## orthorhombic La3Al5 in Cmcm
ML-r2SCAN results
predicted band gap in the presence of spin-orbit coupling: 0.00 eV

## Ca2Zn7Cd7Te32 in P-1
ML-GW (G0W0@r²SCAN) results
predicted band gap in the presence of spin-orbit coupling: 1.42 eV

## PdPtGa2 in P-3m1
ML-r2SCAN results
predicted band gap in the presence of spin-orbit coupling: 0.00 eV

## MgY2SnO6 in R-3
ML-HSE06 results
predicted band gap in the presence of spin-orbit coupling: 5.72 eV

## triclinic Ti2PoO6 in P-1
ML-r²SCANh results
predicted band gap in the presence of spin-orbit coupling: 3.30 eV

## orthorhombic La4AgBiS8 in Cmmm
ML-HSE06 results
predicted band gap in the presence of spin-orbit coupling: 1.74 eV

## Ba2ZnAu2 in Ibam
ML-r2SCAN results
predicted band gap in the presence of spin-orbit coupling: 0.00 eV

## Se11MoO36 in Pmmm
ML-HSE06 results
predicted band gap in the presence of spin-orbit coupling: 2.56 eV